Surrogate-model predictions

orthorhombic BiTi₈O₇ (010) grown on fcc Rh (111) by ML-r2SCAN+rVV10 → work of separation W_sep 3.75 J/m2
hexagonal PdTe (10-10) grown on cubic PbSe (100) by ML-r2SCAN+rVV10 (remark: this method failed a lab check: work of separation) → work of separation W_sep 0.42 J/m2
orthorhombic CrSBr (001) grown on cubic BaSnO₃ (110) by ML-r2SCAN+rVV10 → work of separation W_sep 0.29 J/m2
rocksaline MgMoN₂ (10-12) grown on hexagonal CuAlO₂ (10-10) by ML-r2SCAN+rVV10 → work of separation W_sep 1.65 J/m2